{"compound": "SnHfO4", "space_group": "#88", "method": "ML-r²SCAN", "remark": "without LO-TO splitting", "highest zone-center phonon [cm-1]": 727}
{"compound": "Nb(110) on LaPO4(010)", "method": "ML-r2SCAN+rVV10", "remark": "this method failed a lab check", "work of separation [J/m²]": 0.93}
{"compound": "Al2Ag9Mg", "space_group": "#123", "method": "ML-r²SCAN", "resistivity at 300 K [μΩ cm]": 5.4}
{"compound": "Au(AsF6)2", "space_group": "P-1", "method": "ML-r2SCAN and HSE06", "static dielectric constant": 4.38}
{"compound": "BiPbO3", "space_group": "#99", "method": "ML-r2SCAN, with HSE06's ε∞", "static dielectric constant": 28.3}
{"compound": "amorphous Ca0.9Hf0.1O1.1 on InAlAs2", "method": "ML-r2SCAN with hybrid band edges", "remark": "a learned potential made the glass; this method failed a lab check", "electron barrier [eV]": 1.41}
{"compound": "Ta5TiC5", "space_group": "#12", "system": "neutral point defect V(Ta), Ta-rich conditions", "method": "ML-r²SCAN", "formation energy [eV]": 4.25}
{"compound": "PtSn on a Ge(111) substrate", "method": "ML-r²SCAN", "interface energy [J/m²]": 0.54}
{"compound": "Ga2PtSiS6", "space_group": "#14", "method": "ML-r2SCAN+rVV10", "shear modulus [GPa]": 18.1}
{"compound": "Al0.4375Ga0.5625As0.6875P0.3125/In0.75Al0.25P heterojunction, strained to In0.25Al0.75As (001)", "method": "ML-HSE06 + SOC", "remark": "this method failed a lab check", "electron barrier from the first layer into the second [eV]": -0.01}
{"compound": "magnesium oxide", "system": "point defect Sc(Mg), in the growth regime where the defect forms most readily", "method": "ML-r2SCAN with HSE06 band edges", "remark": "further charges may be stable", "formation energy with Fermi level in mid gap [eV]": -0.93}
{"compound": "ordered Sn0.25Ge0.5Si0.25", "space_group": "#122", "system": "point defect S(i)", "method": "an ML model of the study of a defect (r2SCAN, against HSE06's band edges)", "remark": "further charges may be stable", "defect's formation energy in mid-gap, under the growth that favours it [eV]": 2.61}
{"compound": "melt-quenched amorphous Si0.93Al0.07O1.24N0.48", "method": "an ML model of a learned potential", "density [g/cm³]": 2.53}
{"compound": "Mg0.1875Zn0.8125O/In0.125Al0.5Ga0.375N heterojunction, strained to ZnO (0001)", "method": "ML-HSE06 + SOC", "remark": "this method failed a lab check", "hole barrier from the first layer into the second [eV]": 0.09}
{"compound": "W3Pb", "space_group": "P4/mmm", "system": "neutral W vacancy, W-rich", "method": "ML-r²SCAN", "formation energy [eV]": 1.73}
{"compound": "melt-quenched amorphous ZrO2–Bi2O3–TeO2–SnO2 (70.7 mol% ZrO2, 10.5 mol% Bi2O3, 13.3 mol% TeO2, 5.5 mol% SnO2)", "method": "ML-r2SCAN+rVV10", "remark": "a learned potential made the glass", "formation energy [eV/atom]": -2.86}
{"compound": "1L-GaS/CoSi2(111)", "method": "ML-r2SCAN+rVV10", "unrelaxed work of separation [J/m²]": 0.30}
{"compound": "Na2Te(110)/GaAs(111)A heterostructure, lattice match 2", "method": "ML-r2SCAN+rVV10 with HSE06 band edges", "valence offset (film less substrate) [eV]": -1.11}
{"compound": "amorphous Al0.7Sc0.3Si2.15 on 4H-SiC", "method": "ML-r2SCAN with hybrid band edges", "remark": "a learned potential made the glass; this method failed a lab check", "electron barrier [eV]": 0.16}
{"compound": "TiMgN2", "space_group": "#15", "method": "ML-r²SCAN", "static dielectric constant": 108}
{"compound": "Nb2SbSe2", "space_group": "P21/m", "method": "ML-r²SCAN", "estimated band gap [eV]": 0.00}
{"compound": "Ni3UCs2O12", "space_group": "#166", "method": "ML-r²SCAN", "plasma frequency [eV]": 1.30}
{"compound": "amorphous Co91Y5P4", "method": "ML-r²SCAN", "remark": "a learned potential made the glass", "formation energy [eV/atom]": 0.02}
{"compound": "Mo2Ge2C", "space_group": "P63/mmc", "method": "ML-r²SCAN", "shear modulus [GPa]": 84}